compound, symmetry, system, functional, remark, result
"Pt3Mg on top of a-ZrO2, interfacial oxygen 4.5 nm⁻²", -, -, ML-r²SCAN, a learned potential made the glass, work of separation with slabs frozen at the interface geometry 3.33 J m-2
junction between Al0.8125Ga0.1875As0.875Sb0.125 and Si1−xSnx (x = 0.0625) on a (001) GaAs substrate, -, -, ML-HSE06 + SOC, this method failed a lab check, conduction band offset E_c(Si0.9375Sn0.0625) − E_c(Al0.8125Ga0.1875As0.875Sb0.125) -0.55 eV
a-Al0.63Si0.23Ge0.14Ox, -, -, ML-r2SCAN+rVV10, a learned potential made the glass, elastic modulus 116 GPa
Y3AsTe2, I4/mmm, (001) surface, ML-r²SCAN, -, E_vac − E_F 3.09 eV
Sc3HfFePd3V4, R3m, (01-12) surface, ML-r2SCAN+rVV10, -, specific surface energy 2.07 J m-2
Y2AlZn5Cu2Si2, Cmcm, -, ML-r²SCAN, -, room-temperature resistivity 18.1 uOhm cm
Bi, R-3m, dilute Ag solute, ML-r2SCAN+rVV10, -, ΔH_sol (elemental solute reference) 1.09 eV
C7F7IrPt, Pca21, -, ML-r2SCAN+rVV10, -, estimated band gap 2.58 eV
Ir(001) on PbF2(110) (fluorite structure), -, -, ML-r2SCAN+rVV10, this method failed a lab check, work of separation W_sep 0.86 J m-2
AgMg(110) on BeO(10−10) (wurtzite structure), -, -, ML-r2SCAN+rVV10 with HSE06 band edges, -, Schottky barrier Φ_n 4.57 eV
Tl2PtAs4Se8, Cm, -, ML-r2SCAN+rVV10, -, incompressibility 23.0 GPa
(0001) Ba2SrCo6Si3 surface, P-3m1, -, ML-r²SCAN, -, specific surface energy 0.59 J m-2
monolayer BiOCl on graphite, -, -, ML-r2SCAN+rVV10, -, unrelaxed interfacial cleavage energy 0.25 J m-2
ScNi in contact with c-BN(110), -, -, ML-r2SCAN with HSE06 band edges, this method failed a lab check, Schottky barrier Φ_n 3.00 eV
largely disordered Mo3Ca on amorphous ZrO2, -, -, ML-r²SCAN, a learned potential made the glass, work of separation with slabs frozen at the interface geometry 3.93 J m-2
HfInCuAg, P1, -, "ML-r2SCAN, quasi-harmonic to first order", -, average linear CTE at 300 K (r2SCAN) 13.7 ppm/°C
LaPtGa3, Pmm2, (112) surface, ML-RPBE, -, oxygen adsorption energy calculated with the RPBE functional -1.11 eV
ScPd in contact with AlN(000-1), -, -, ML-r2SCAN with HSE06 band edges, this method failed a lab check, Schottky barrier Φ_n 2.11 eV
NiRu63, Fmm2, -, ML-r²SCAN, -, G-modulus 212 GPa
P4F3, Pnma, -, ML-HSE06+D3, -, estimated band gap 2.94 eV
a-Ta0.47Y0.38Al0.15Ox, -, -, ML-r2SCAN+rVV10, a learned potential made the glass, material density 6.60 g/cc
(1 1 1) LaTaB7C3N6 surface, P23, -, ML-r²SCAN, -, specific surface energy 1.43 J m-2
SrBi2SiO6, Cmc21, temperature: 300, ML-r²SCAN, -, "isotope-pure κ_ph at T = 300 K, averaged over directions (BTE, r2SCAN) 1.32 W/(m·K)"
largely disordered RhAl on top of a-HfO2, -, -, ML-r²SCAN, a learned potential made the glass; this method failed a lab check, "Φ_m,eff 4.06 eV"